Output of a DFT surrogate for possibly hypothetical materials:

the Sb<sub>2</sub>TeSe<sub>2</sub>(01-18) surface (space group No. 160) was studied in ML-r²SCAN+rVV10, where its valence band maximum below the vacuum level equals 5.02 eV.
the orthorhombic SrHfO<sub>3</sub>(101) surface (space group No. 62) was studied in ML-r2SCAN meta-GGA, where its surface energy σ equals 1.39 J/m^2.
Within ML-r²SCAN+rVV10, La7BCl12 (space group R-3) is found to have a G of 14.7 GPa.
Within ML-r²SCAN+rVV10 with HSE06 band edges, Ir(001)/Y<sub>2</sub>Si<sub>2</sub>O<sub>7</sub>(111) is found to have a barrier height Φ<sub>Bn</sub> of 2.97 eV.
Within ML-r²SCAN+rVV10 with HSE06 band edges, a BaF<sub>2</sub>(111)/RbI(100) junction is found to have a valence band offset E<sub>v</sub>(BaF<sub>2</sub>) − E<sub>v</sub>(RbI) of -3.10 eV.
a TbZn(110) contact on CaS(100) was studied in ML-r²SCAN+rVV10 with HSE06 band edges (remark: this method failed a lab check; 4f levels left out), where its barrier height Φ<sub>Bn</sub> equals 0.34 eV.
The (0001) face of bismuth lead oxide Bi<sub>2</sub>Pb<sub>4</sub>O<sub>9</sub> (space group No. 165) was studied in ML-r²SCAN+rVV10, where its valence band maximum below the vacuum level equals 4.79 eV.
Within ML-r2SCAN meta-GGA, V2Nb2C3 (space group C2/m) is found to have a G of 147 GPa.
ErAu<sub>2</sub>/GaN(0001) was studied in ML-r2SCAN meta-GGA, where its interface energy E<sub>int</sub> equals 1.17 J/m^2.
The (210) face of magnesium gadolinium oxide MgGd<sub>2</sub>O<sub>4</sub> (space group No. 62) was studied in ML-r2SCAN meta-GGA, where its valence band maximum below the vacuum level equals 5.54 eV.
Al3Sc(111) on Y-ended YB2(0001) (aluminium diboride structure) was studied in ML-r²SCAN+rVV10 (remark: this method failed a lab check), where its interfacial cleavage energy equals 2.44 J/m^2.
Within an ML model of the study of a defect (r²SCAN, against HSE06's band edges), interstitial C in GeSi3 (space group P-4m2) (remark: further charges may be stable) is found to have a mid-gap defect formation energy in the most favourable chemical-potential limit of 4.24 eV.
Within ML-r2SCAN meta-GGA, the cobalt zinc antimonide CoZnSb (space group No. 19) is found to have a plasma energy ħω_p of 1.85 eV.
the K-Sn-Bi compound K<sub>7</sub>SnBi<sub>2</sub> (space group No. 2) was studied in ML-r²SCAN+rVV10, where its E<sub>f</sub> equals -0.41 eV/atom.
Within ML-r2SCAN meta-GGA, a film of Lu<sub>3</sub>Pt on amorphous ZrO<sub>2</sub> (remark: a learned potential made the glass; this method failed a lab check) is found to have an effective work function of 3.56 eV.
Within ML-r2SCAN meta-GGA, the (001) surface of Nb6Si5Ag (space group Immm) is found to have an electron work function of 4.11 eV.
Within ML-r2SCAN meta-GGA, H in Cu at 900 K is found to have a segregation free energy at grain boundaries (ΔF<sub>seg</sub>) of -0.19 eV.
a ZrC(100) contact on MgF<sub>2</sub>(110) was studied in ML-r²SCAN+rVV10 with HSE06 band edges (remark: this method failed a lab check), where its barrier height Φ<sub>Bn</sub> equals 2.35 eV.
a-Si:H (66 at.% Si and 34 at.% H, 1.683 g/cc) was studied in ML-r²SCAN+rVV10 (remark: a learned potential made the glass), where its ΔE<sub>form</sub> equals 0.21 eV/atom.
Within ML-r²SCAN+rVV10, the (010) face of yttrium cobalt selenide Y<sub>2</sub>Co<sub>2</sub>Se<sub>5</sub> (space group No. 44) is found to have a valence band maximum below the vacuum level of 5.61 eV.
amorphous Si96Ba4 oxynitride with 19% N was studied in ML-r2SCAN meta-GGA (remark: a learned potential made the glass), where its static relative permittivity equals 5.14.
Within ML-r²SCAN+rVV10, amorphous Ta61Si22Hf17 oxide (remark: a learned potential made the glass) is found to have a density of 6.61 g/cc.
Cs<sub>4</sub>LiCa<sub>8</sub>PoI<sub>3</sub>Cl<sub>16</sub> (space group No. 1) was studied in ML-HSEsol, where its predicted E<sub>g</sub> equals 4.09 eV.
the amorphous Si<sub>0.8</sub>Ti<sub>0.2</sub>S<sub>2</sub>/GaN heterojunction was studied in ML-r²SCAN with hybrid band edges (remark: a learned potential made the glass; this method failed a lab check), where its electron injection barrier equals 1.66 eV.
Within ML-r²SCAN+rVV10, 1L-MoSe<sub>2</sub> on a Sc(10-10) electrode is found to have a work of adhesion W<sub>adh</sub> for rigid separation of 2.92 J/m^2.
Within ML-r2SCAN meta-GGA, the (001) face of Ti-Ru-Cu compound Ti<sub>4</sub>RuCu (space group No. 123) is found to have an electron work function of 4.18 eV.
the NaSbO<sub>3</sub>/La<sub>0.5</sub>Y<sub>0.5</sub>LuO<sub>3</sub> interface grown on KTaO<sub>3</sub>(001) was studied in an ML model of a dielectric-dependent hybrid with spin–orbit coupling (remark: this method failed a lab check), where its conduction band offset E<sub>c</sub>(La<sub>0.5</sub>Y<sub>0.5</sub>LuO<sub>3</sub>) − E<sub>c</sub>(NaSbO<sub>3</sub>) equals 3.95 eV.
LiAgAs<sub>4</sub>S<sub>10</sub>BrCl (space group No. 83) was studied in ML-r2SCAN meta-GGA, where its E<sub>f</sub> equals -0.32 eV/atom.
Within ML-r²SCAN+rVV10, the magnesium nickel oxide Mg<sub>2</sub>NiO<sub>3</sub> (space group No. 164) is found to have an isotropic average of the lattice thermal conductivity tensor at 300 K without isotopic disorder (phonon Boltzmann equation, r2SCAN meta-GGA) of 28.2 W/(m·K).
Within ML-r²SCAN+rVV10 with HSE06 band edges, a Ba<sub>3</sub>P<sub>4</sub>(010)/SrSe(100) junction is found to have a valence band offset E<sub>v</sub>(Ba<sub>3</sub>P<sub>4</sub>) − E<sub>v</sub>(SrSe) of 1.27 eV.
Within ML-r²SCAN+rVV10, Li2SiSe3 (space group Imm2) is found to have a predicted E<sub>g</sub> of 1.19 eV.
Mg4Nb4Ge3Pb3 (space group I-43d) was studied in ML-DFT (PBEsol), where its G equals 40.3 GPa.